Predictions of a model fitted to DFT for materials that may not exist (not first-principles results):

When the YMg (110)/K3As (0001) contact is calculated with ML-r²SCAN+rVV10 with HSE06 band edges (remark: this method failed a lab check), the ΦBn is -0.1 eV. We ran ML-r²SCAN+rVV10 with HSE06 band edges on the Ni3Sn4 (100)/monoclinic HfO2 (10-1) contact (remark: this method failed a lab check) and found that its ΦBn is 2.0 eV. When the Mo (111)/cubic ZnS (100) contact is calculated with ML-r²SCAN+rVV10 with HSE06 band edges (remark: this method failed a lab check), the ΦBn is 1.5 eV. We ran ML-r²SCAN+rVV10 with HSE06 band edges on the TiB (001)/La2Zr2O7 (110) contact (remark: this method failed a lab check) and found that its ΦBn is 1.4 eV. When the Pt (100)/Ba3As2O8 (0001) contact is calculated with ML-r²SCAN+rVV10 with HSE06 band edges (remark: this method failed a lab check), the ΦBn is 3.3 eV. We ran ML-r²SCAN+rVV10 with HSE06 band edges on the Dy (10-10)/Li2Te (110) contact, coincidence cell 3 (remark: this method failed a lab check; 4f levels left out) and found that its ΦBn is 0.6 eV. When the cubic TaN (100)/SiC2N4 (100) contact is calculated with ML-r²SCAN+rVV10 with HSE06 band edges (remark: this method failed a lab check), the ΦBn is 2.9 eV. When the Ba2Nb5O9 (001)/CuInO2 (11-20) contact is calculated with ML-r²SCAN+rVV10 with HSE06 band edges (remark: this method failed a lab check), the ΦBn is 0.1 eV.